These calculated values have been blurred a little, so none is exact.

As for monolayer PtS2 on Mo(100) (remark: the sheet didn't stay whole), the unrelaxed work of adhesion with approximate r2SCAN+rVV10 comes out at about 3.91 J/m².
Applied to C_Ge at the a-Ti₀.₅₀(Si,Ge)0.50/Si₀.₅Ge₀.₅ contact (plane 2, site 5, 3 Ge + 1 Si neighbours, wide sample 9), approximate r2SCAN (VASP, relaxed) gives the electron Schottky barrier shift Δφ_Bn as 0.14 eV.
The table lists the approximate PBE0 association energy for (Si_Al–Zr_Al) (q = -3) formed from Si_Al (q = -2) + Zr_Al (q = -1) (positive if bound) for the Si–Zr complex (Si_Al–Zr_Al) in α-Al₂O₃ (R3̄c, #167) (remark: some electrons of Si_Al–Zr_Al(-3) may be the host's own; some electrons of Si_Al(-2) may be the host's own) as 1.5 eV.
Note that the approximate r²SCAN interface segregation energy with respect to a bulk-like site in InP for C substituting for As or P at the In₀.₅Al₀.₅As/InP(001) interface (1.43×10¹⁴ per cm²) is -0.26 eV.
The approximate PBE0 (+/−) thermodynamic transition level above the valence band edge for the N–S complex (N_O–S_O) in beta-Ga₂O₃ (C2/m, #12) is 3.6 eV.
We consider Te substituting for Ge or Si at the Ge/Si(110) heterointerface (1.59×10¹⁴ per cm²), for which the approximate HSE substitutional impurity energy in the bulk of the germanium, referenced to the principal interfacial site is -0.05 eV.
For the InGaP (In content 50%)–GaAsP (P content 37.5%) heterointerface (substrate: GaAs(001)), approximate HSE06 with spin–orbit coupling gives the barrier height for holes going from In₀.₅Ga₀.₅P to GaAs₀.₆₂₅P₀.₃₇₅ as about -0.35 eV.
The approximate HSE prediction for the migration energy barrier E_m parallel to the (0 0 1) plane of the N–vacancy pair moving on the O sublattice in wurtzite BeO (singly negative) (remark: At the highest saddle the closed shell isn't the lowest electronic state) is about 5.2 eV.
Our approximate r²SCAN estimate of the interface segregation energy with respect to a bulk-like site in AlAs for Sn substituting for Al or Ga at the AlAs/GaAs(001) interface (1.56×10¹⁴ per cm²) is about 0.07 eV.
The value we adopt for the approximate r²SCAN unrelaxed W_sep of a film of Y₃Cu on a-ZrO₂ (remark: a learned potential made the glass) is 4.51 J/m².
The (3+/0) thermodynamic transition level above the valence band edge that approximate HSE assigns to N on O's site next to Nb on Zr's site in monoclinic ZrO2 (P21/c) is 1.48 eV.
What does approximate r²SCAN give for the association energy for (Cl_C–V_C) (q = +1) formed from Cl_C (q = +1) + V_C (q = 0) (positive if bound) of Cl on C's site next to a vacancy of C in 4H-SiC (P63mc) (remark: Cl_C–v_C(+1) has rearranged away from the named sites)? 3.3 eV.
What does approximate HSE give for the association energy for neutral pair from neutral constituents (positive if bound) of the N–Si complex (N_O–Si_Zr) in m-ZrO₂? about 0.8 eV.
Based on approximate r2SCAN+rVV10, the interface separation energy for Ba(110) in contact with Ti-terminated Ti₂AlC(0001) (211 MAX type) is estimated at 1.44 J/m².
Q: What is the approximate HSE metastable (+/0) thermodynamic transition level below the conduction band edge for the Si–vacancy complex (Si_La–V_O) in hexagonal La₂O₃ (P3̄m1, #164)? A: about 0.25 eV.
The approximate HSE06 with spin–orbit coupling number for the electron Schottky barrier shift Δφ_Bn of P for Si in plane 2 (site 1, with 3 Ge and 1 Si as neighbours) at a contact of amorphous Ni0.50(Si,Ge)0.50 on Si0.5Ge0.5, sample 4 is -0.45 eV.
In the case of Tc in Mo at 400 K, the segregation energy at the most favorable site from approximate r²SCAN is -0.81 eV.
[approximate HSE] The association energy for neutral pair from neutral constituents (positive if bound) for Si on N's site next to interstitial O in beta-Si3N4 (P63/m) (remark: Si_N–O_i can rearrange into a lower defect) is about 4.01 eV.
